# A fitted model's guesses for real and hypothetical materials (not first-principles results)

ML-r²SCAN+rVV10 and r²SCAN run on rhombohedral Zn2TeS (space group R3m, No. 160) finished: largest longitudinal open-circuit electric field per unit uniaxial stress = 15 mV m/N
ML-r²SCAN+U run on trigonal AcCoTeO6 (space group P312, No. 149) finished: largest longitudinal open-circuit electric field per unit uniaxial stress = 28 mV m/N
ML-r²SCAN+U and HSE06 run on rhombohedral ZnSc2TiO6 (space group R3, No. 146) finished: largest longitudinal open-circuit electric field per unit uniaxial stress = 53 mV m/N
ML-r²SCAN+rVV10 and r²SCAN run on monoclinic HfMgZn5S8 (space group Cm, No. 8) finished: largest longitudinal open-circuit electric field per unit uniaxial stress = 44 mV m/N
ML-r²SCAN and PBEsol+U run on trigonal Y6MnSn2S14 (space group P3, No. 143) finished: largest longitudinal open-circuit electric field per unit uniaxial stress = 142 mV m/N
ML-r²SCAN and PBEsol+U run on trigonal Y6GeSi2S14 (space group P3, No. 143) finished: largest longitudinal open-circuit electric field per unit uniaxial stress = 171 mV m/N
ML-DFT-r2SCAN run on tetragonal Ac2GeMoO8 (space group I-4, No. 82) finished: largest longitudinal open-circuit electric field per unit uniaxial stress = 108 mV m/N
ML-r²SCAN+U and HSE06 run on monoclinic HfNb3O9 (space group Cc, No. 9) finished: largest longitudinal open-circuit electric field per unit uniaxial stress = 25 mV m/N